1. F-43m CdTe(110) on P41212 TeO2(100): ML-r2SCAN+rVV10 with HSE06 band edges valence band lineup (CdTe measured from TeO2) 1.70 eV
2. AgCd2GaS4(100)/c-BN(110) heterostructure: ML-r2SCAN+rVV10 with HSE06 band edges valence band lineup (AgCd2GaS4 measured from BN) 1.03 eV
3. SiSe2(110)/GaSb(100) heterostructure, lattice match 2: ML-r2SCAN+rVV10 with HSE06 band edges valence band lineup (SiSe2 measured from GaSb) -2.36 eV
4. InF3(10-14)/AlSb(110) heterostructure: ML-r2SCAN+rVV10 with HSE06 band edges valence band lineup (InF3 measured from AlSb) -5.63 eV